# Output of a DFT surrogate for materials that may not exist (not calculations)

Compound, Space group, Case, Functional, Remark, Result
AlP/AlAs0.1875P0.8125 on GaAs(110), -, -, ML-HSE06 + spin-orbit coupling, this method failed a lab check, valence band step from AlAs0.1875P0.8125 to AlP -0.09 eV
Ag2FeO7V, P1, -, ML-r²SCAN+U, -, average electron effective mass 2.16 mₑ
Ag2HgGeTe2S2, C2, "Te vacancy, in the growth that favours it most", ML-r²SCAN+rVV10 with HSE06 band edges, further charges may be stable, midgap formation energy 1.21 eV
"film of SnO2(110) [P42/mnm] on AgTcO4(001) [I41/a], lattice match 2", -, -, ML-r²SCAN+rVV10 with HSE06 band edges, -, valence band step from AgTcO4 to SnO2 -0.75 eV
omega-Hf, -, isolated Ga impurity, ML-DFT-r2SCAN, -, enthalpy of solution from the pure element -0.55 eV
Ba3N8O6P6, P-3, -, ML-DFT-r2SCAN, -, static k value 10.3
film of SrMg2N2(0001) [P-3m1] on BiInO3(010) [Pna21], -, -, ML-r²SCAN+rVV10 with HSE06 band edges, -, valence band step from BiInO3 to SrMg2N2 1.31 eV
Na on F-terminated diamond(111), -, -, ML-DFT-r2SCAN, -, interface energy E_int -5.72 J m⁻²
(0001)-oriented Ho21N9SY3Zn7 surface, P3m1, -, ML-DFT-r2SCAN, -, surface energy σ 1.18 J m⁻²
Zr3Si2 on 6H-SiC(0001), -, -, ML-DFT-r2SCAN, -, interface energy E_int 1.82 J m⁻²
(0 0 1)-oriented La2S3 surface, Fddd, from the bulk band edges, ML-r²SCAN+rVV10, -, E_vac − E_VBM 5.39 eV
RbK5F6, C2/m, -, ML-DFT-r2SCAN, -, effective mass of a hole (m*h) 8.8 mₑ
amorphous Si53Ca30B17 oxide, -, -, ML-r²SCAN+rVV10, a learned potential made the glass, per-atom formation energy -3.03 eV atom⁻¹
Pt(100) [Fm-3m]/Ca4Al6O13(100) [I-43m] interface, -, -, ML-r²SCAN+rVV10, this method failed a lab check, interfacial work of separation 1.00 J m⁻²
Al5BS9, Cmc21, "neutral vacancy on the S sublattice, sulfur chemical potential at its upper limit", ML-DFT-r2SCAN, -, defect formation energy 2.90 eV
O5PtSrY2, P4/mbm, -, ML-DFT-r2SCAN, -, effective mass of a hole (m*h) 2.22 mₑ
YF3(010) [Pnma]/InSe(0001) [R3m] interface, -, -, ML-r²SCAN+rVV10, this method failed a lab check, interfacial work of separation 0.25 J m⁻²
V3Sb(110) [Pm-3n]/NbO(100) [Pm-3m] interface, -, -, ML-r²SCAN+rVV10, this method failed a lab check, interfacial work of separation 4.80 J m⁻²
O12PdRh4SnZn2, R3, T/K = 300, ML-r²SCAN+U, -, isotopically pure lattice thermal conductivity 14.8 W/mK
bilayer PbAs2Te4, -, -, ML-r²SCAN+rVV10, this method failed a lab check, work of adhesion 0.342 J m⁻²
fcc Ga, -, isolated Mn impurity, ML-DFT-r2SCAN, -, enthalpy of solution from the pure element -0.29 eV
BRh6Sc2, Fm-3m, -, ML-r²SCAN+rVV10, -, shear modulus 105 GPa
1L ZrS3 in contact with Tl(10-10), -, -, ML-r²SCAN+rVV10 with HSE06 band edges, this method failed a lab check, n-SBH 0.05 eV
Ca5Ga5Sn, P-6m2, -, ML-DFT-r2SCAN, -, bulk modulus K 45.8 GPa